# ML estimates for real and hypothetical materials (not calculations)

With ML-r2SCAN+rVV10, we obtain for K3La3Y3Cu4Te14 [P-1] a plasma frequency of 1.6 eV.